Estimates from a network trained on simulations for known or invented materials.

compound, symmetry, functional, ε_2 at 3 eV excluding the intraband (Drude) term
C2GeNiZr4, P4mm, ML-r2SCAN, 14
La4Pd3, R-3m, ML-r2SCAN, 9
Au3CuLa2Si4, P-4m2, ML-r2SCAN, 14
Gd3O4Y21Zn8, R-3m, ML-r2SCAN, 9